Rough figures, taken from calculations and perturbed at random

4H-SiC (P63mc), nearest-neighbor pair of a Mg_Si substitution and a Ge_Si substitution | approximate HSE06 | binding energy of the complex formed via Ge_Si(0) + Mg_Si(-2) → Ge_Si–Mg_Si(-2): -0.2 eV
polar orthorhombic HfO2, empty O lattice site with the Zr-on-Hf substitution as its nearest neighbour | approximate HSE06 | charge transition level (+2/+1) below the conduction band minimum: 2.42 eV
wurtzite GaN, Cd on Ga's site next to interstitial F | approximate HSE06 (remark: Cd_Ga–F_i can rearrange into a lower defect; F_i can rearrange into a lower defect) | fixed-charge binding energy for Cd_Ga(-1) + F_i(+1) → Cd_Ga–F_i(0): 0.87 eV